Predictions of a model fitted to DFT for materials that may not exist (not first-principles results):

Within ML-r²SCAN+rVV10, Sr₃As₄(010) [Fdd2] covered by InGaSb₂(100) [P-4m2] [zincblende (110)] (remark: this method failed a lab check) is found to have a work of separation (WoS) of 0.7 J m⁻².
Within ML-r²SCAN+rVV10, SeO₂(100) [P4₂/mbc] covered by Au(111) [Fm-3m] (remark: this method failed a lab check) is found to have a work of separation (WoS) of 0.3 J m⁻².
TiN(100) [Fm-3m] covered by WSe₂(0001) [P6₃/mmc] was studied in ML-r²SCAN+rVV10 (remark: this method failed a lab check), where its work of separation (WoS) equals 0.7 J m⁻².
Within ML-r²SCAN+rVV10, CdGeAs₂(110) [I-42d] covered by YSi₂(10-11) [P6/mmm] (remark: this method failed a lab check) is found to have a work of separation (WoS) of 1.0 J m⁻².
Zn₂PN₃(100) [Cmc2₁] covered by Cu₂SnTe₃(010) [Imm2] was studied in ML-r²SCAN+rVV10 (remark: this method failed a lab check), where its work of separation (WoS) equals 0.5 J m⁻².
Within ML-r²SCAN+rVV10, CuS₂(110) [Pa-3] covered by NiAl(110) [Pm-3m] (remark: this method failed a lab check) is found to have a work of separation (WoS) of 2.1 J m⁻².
La₂O₂S(0001) [P-3m1] covered by SnSe₂(0001) [P-3m1] was studied in ML-r²SCAN+rVV10 (remark: this method failed a lab check), where its work of separation (WoS) equals 0.4 J m⁻².
Sr₂ZnN₂(001) [I4/mmm] covered by LiI(111) [Fm-3m] was studied in ML-r²SCAN+rVV10 (remark: this method failed a lab check), where its work of separation (WoS) equals 0.7 J m⁻².
I4/mcm Ni2B(101) on P-3m1 Mg3Sb2(0001) was studied in ML-r²SCAN+rVV10 (remark: this method failed a lab check), where its work of separation (WoS) equals 2.3 J m⁻².
Fm-3m Au(111) on Pnma ZrGe(001) was studied in ML-r²SCAN+rVV10 (remark: this method failed a lab check), where its work of separation (WoS) equals 2.4 J m⁻².
Within ML-r²SCAN+rVV10, Fm-3m KI(100) on F-43m AlAs(110) (remark: this method failed a lab check) is found to have a work of separation (WoS) of 0.2 J m⁻².
Within ML-r²SCAN+rVV10, Al₂O₃(0001) [R-3c] covered by MgB₂(10-11) [P6/mmm] (remark: this method failed a lab check) is found to have a work of separation (WoS) of 1.8 J m⁻².
SrSe(100) [Fm-3m] covered by K₂PtCl₄(111) [P4/mmm] was studied in ML-r²SCAN+rVV10 (remark: this method failed a lab check), where its work of separation (WoS) equals 0.4 J m⁻².
AlInAs₂(001) [P-4m2] [zincblende (100)] covered by ZrSi(010) [Cmcm] was studied in ML-r²SCAN+rVV10 (remark: this method failed a lab check), where its work of separation (WoS) equals 1.3 J m⁻².
Within ML-r²SCAN+rVV10, Al₂O₃(01-12) [R-3c] covered by PdTe(10-10) [P6₃/mmc] (remark: this method failed a lab check) is found to have a work of separation (WoS) of 0.4 J m⁻².
Within ML-r²SCAN+rVV10, F-43m GaSb(110) on R-3c AlF3(01-12) (remark: this method failed a lab check) is found to have a work of separation (WoS) of 0.4 J m⁻².
Within ML-r²SCAN+rVV10, Cu(110) [Fm-3m] covered by PbS(100) [Fm-3m] (remark: this method failed a lab check) is found to have a work of separation (WoS) of 1.5 J m⁻².
Sr₄As₂O(001) [I4/mmm] covered by Zr₅Si₃(10-10) [P6₃/mcm] was studied in ML-r²SCAN+rVV10 (remark: this method failed a lab check), where its work of separation (WoS) equals 1.5 J m⁻².
I41/amd TbPO4(100) on P21/c As2Se3(010) was studied in ML-r²SCAN+rVV10 (remark: this method failed a lab check), where its work of separation (WoS) equals 0.4 J m⁻².
Within ML-r²SCAN+rVV10, Mo₃Ge(110) [Pm-3n] covered by K(110) [Im-3m], fit 3 (remark: this method failed a lab check) is found to have a work of separation (WoS) of 1.1 J m⁻².
Gd₂O₃(110) [Ia-3] covered by SrGeTeO₆(0001) [P312] was studied in ML-r²SCAN+rVV10 (remark: this method failed a lab check), where its work of separation (WoS) equals 1.4 J m⁻².
Within ML-r²SCAN+rVV10, Pnma TlAgTe(001) on P63/mmc SrCuAs(10-10), fit 2 (remark: this method failed a lab check) is found to have a work of separation (WoS) of 0.9 J m⁻².
Within ML-r²SCAN+rVV10, Mg₂Si(110) [Fm-3m] covered by HoNiSb(110) [F-43m] (remark: this method failed a lab check) is found to have a work of separation (WoS) of 2.1 J m⁻².
Within ML-r²SCAN+rVV10, Ag₃PS₄(100) [Pmn2₁] covered by Nb₂AlC(10-10) [P6₃/mmc] (remark: this method failed a lab check) is found to have a work of separation (WoS) of 1.6 J m⁻².